Estimates for ideal, clean interfaces

According to ML-r²SCAN+rVV10, RuAl(110) deposited on KYS2(0001) (remark: this method failed a lab check: work of separation) has an interface separation energy of 0.36 J/m^2.
At the ML-r²SCAN+rVV10 level, Ar(111) deposited on FeGa3(001) shows an interface separation energy of 0.2 J/m^2.
According to ML-r²SCAN+rVV10, Fm-3m PbSe(100) on Pm-3m CsBr(110) has an interface separation energy of 0.27 J/m^2.
According to ML-r²SCAN+rVV10, Immm V3B4(112) on P63/mmc Ti3SiC2(0001) has an interface separation energy of 5.1 J/m^2.
According to ML-r²SCAN+rVV10, CuAl(001) deposited on LaMg(100) has an interface separation energy of 2.73 J/m^2.
According to ML-r²SCAN+rVV10, PtSn(10-10) deposited on ThNi2(10-10) has an interface separation energy of 2.94 J/m^2.
According to ML-r²SCAN+rVV10, Sr2Sn(001) deposited on KBrO3(11-20) has an interface separation energy of 1.87 J/m^2.
According to ML-r²SCAN+rVV10, LaS(100) deposited on TaO2(100) has an interface separation energy of 1.17 J/m^2.
At the ML-r²SCAN+rVV10 level, R-3c Zr3O(0001) on Pm-3m RbAu(110) (remark: this method failed a lab check: work of separation) shows an interface separation energy of 1.77 J/m^2.
According to ML-r²SCAN+rVV10, Rh2P(110) deposited on AgGaSe2(101) (remark: this method failed a lab check: work of separation) has an interface separation energy of 1.27 J/m^2.
At the ML-r²SCAN+rVV10 level, Fd-3m ZnGa2O4(100) on Pa-3 PtP2(100) shows an interface separation energy of 2.51 J/m^2.
According to ML-r²SCAN+rVV10, Cr2AlC(0001) deposited on Nb(111) has an interface separation energy of 4.31 J/m^2.
According to ML-r²SCAN+rVV10, Ni3S2(10-11) deposited on InP(110) (remark: this method failed a lab check: work of separation) has an interface separation energy of 1.1 J/m^2.
According to ML-r²SCAN+rVV10, FePt(101) deposited on Y4C5(100) has an interface separation energy of 2.01 J/m^2.
According to ML-r²SCAN+rVV10, InAs(110) deposited on K2O(110) has an interface separation energy of 1.22 J/m^2.
At the ML-r²SCAN+rVV10 level, Ta2B(211) deposited on ThGe(100) shows an interface separation energy of 3.15 J/m^2.
According to ML-r²SCAN+rVV10, P3m1 CuScS2(11-20) on Pm-3m SrZrO3(110) has an interface separation energy of 1.24 J/m^2.
At the ML-r²SCAN+rVV10 level, CuAl2-structured Ta2Si(112) with an Y(0001) overlayer (remark: this method has passed no lab check, and failed one on pairs that react) shows a work of interfacial separation per unit area of 3.17 J/m^2.
According to ML-r²SCAN+rVV10, Pm-3m CsPbCl3(100) on F-43m BAs(110) has an interface separation energy of 0.41 J/m^2.
At the ML-r²SCAN+rVV10 level, NbTe2(20-1) deposited on CoPt(001) shows an interface separation energy of 1.67 J/m^2.
At the ML-r²SCAN+rVV10 level, Cu(111) deposited on K2MgH4(001) (remark: this method failed a lab check: work of separation) shows an interface separation energy of 0.48 J/m^2.
According to ML-r²SCAN+rVV10, TmTl(111) deposited on PrH2(111) has an interface separation energy of 1.45 J/m^2.
According to ML-r²SCAN+rVV10, β-W(110) deposited on Cu2O(110) (remark: this method failed a lab check: work of separation) has an interface separation energy of 4.03 J/m^2.
According to ML-r²SCAN+rVV10, HfIr3(110) deposited on CuAu3(100) has an interface separation energy of 4 J/m^2.
According to ML-r²SCAN+rVV10, YGa2(0001) deposited on Ag5SbS4(110) (remark: this method failed a lab check: work of separation) has an interface separation energy of 2.47 J/m^2.
According to ML-r²SCAN+rVV10, AlB2(0001) deposited on Sr3P2O8(0001) (remark: this method failed a lab check: work of separation) has an interface separation energy of 0.47 J/m^2.
According to ML-r²SCAN+rVV10, SmRh(110) deposited on LiTl(111) has an interface separation energy of 1.72 J/m^2.
At the ML-r²SCAN+rVV10 level, Ta3AlC2(0001) deposited on BaF2(111) (remark: this method failed a lab check: work of separation) shows an interface separation energy of 0.78 J/m^2.
According to ML-r²SCAN+rVV10, LiO(0001) deposited on InPS4(100) has an interface separation energy of 0.37 J/m^2.
According to ML-r²SCAN+rVV10, P63/mmc MnAs(10-10) on Im-3m W(110) has an interface separation energy of 2.98 J/m^2.
According to ML-r²SCAN+rVV10, scheelite-structured CaMoO4(001) with a Nb(110) overlayer (remark: this method failed a lab check: a work of adhesion's change between two substrates) has a work of interfacial separation per unit area of 2.02 J/m^2.
At the ML-r²SCAN+rVV10 level, VB(001) deposited on Ru5Si3(010) shows an interface separation energy of 5.68 J/m^2.